| formula | theory | VBO (film − the substrate) [eV] |
|---|---|---|
| P3̄m1 SrMg₂N₂(0001)/P2₁/c Mg₃P₂O₈(011) heterojunction | ML-r2SCAN+rVV10 with HSE06 band edges | 4.23 |